Machine-learning estimates for materials that may not exist (not simulated directly)

With ML-r2SCAN, we obtain for the neutral v_{Se} defect in orthorhombic Ga5P3Se3 (Pmm2, #25) (Se-rich conditions) a formation energy of 1.84 eV.

Calculations on the Al_{As} defect in orthorhombic Mg3AlAs3 (Pnma, #62) with ML-r²SCAN with HSE06 band edges (remark: further charges may be stable) yield a transition level ε(1+/0) measured from the VBM of 0.38 eV.

Calculations on 1L-arsenene supported on vanadium ditelluride with ML-r²SCAN+rVV10 yield an unrelaxed interfacial cleavage energy of 0.26 J/m².

With ML-PBEsol, we obtain for orthorhombic Ca2Rh2Ge (Fdd2, #43) an intrinsic resistivity at 300 K of 57 μΩ·cm.

Calculations on a ZnxCd1−xSe (x = 0.375)/InAs1−xPx (x = 0.4375) heterostructure grown on InP(110) with ML-HSE06 + SOC (remark: this method failed a lab check) yield a hole barrier from Zn0.375Cd0.625Se into InAs0.5625P0.4375 of -0.75 eV.

With ML-r²SCAN+rVV10, we obtain for triclinic C15H12Cl2N2 (P-1, #2) a predicted E_gap of 3.01 eV.

With ML-r2SCAN, we obtain for monoclinic Ca11MoC24 (Pm, #6) a formation energy per atom of -0.10 eV atom⁻¹.

With ML-r²SCAN and HSE06, we obtain for RbHgF4 (P21/c) a static k value of 6.6.

With ML-r²SCAN on a learned potential's paths, we obtain for Ba vacancy hopping in hexagonal Rb2Ba2SbP (P-6m2, #187) (ion charge: 2, path: the easiest) a diffusion barrier of 0.83 eV.

Calculations on a lead hafnate/K0.5Ag0.5Ta0.5Nb0.5O3 heterostructure grown on SrTiO3(001) with an ML model of a dielectric-dependent hybrid + SOC (remark: this method failed a lab check) yield an electron barrier from PbHfO3 into K0.5Ag0.5Ta0.5Nb0.5O3 of -0.63 eV.

Calculations on cubic La2PrBe2CuSb4 (I-43d, #220) (300 K) with ML-r2SCAN yield a lattice thermal conductivity without isotope scattering of 3.5 W/(m·K).

Calculations on a-SiSrON (33.4 at.% Si, 9.4 at.% Sr, 18.9 at.% O and 38.3 at.% N) with ML-r²SCAN+rVV10 (remark: a learned potential made the glass) yield a Young's modulus E of 134 GPa.

With ML-r2SCAN, we obtain for monoclinic Ca3Cu6Si2 (P2/m, #10) a plasma frequency of 3.71 eV.

Calculations on the (20-21) surface of Mo3Ga2N2 (P-6m2) with ML-r2SCAN yield a workfunction of 4.25 eV.

With ML-r²SCAN+rVV10 with HSE06 band edges, we obtain for Fm-3m Ac(111) on R-3m Al4C3(0001) (remark: this method failed a lab check) an electron injection barrier of 0.46 eV.

With ML-r²SCAN+rVV10 with HSE06 band edges, we obtain for the scheelite-type barium tungstate (101)/chromium(110) interface an electron injection barrier of 1.42 eV.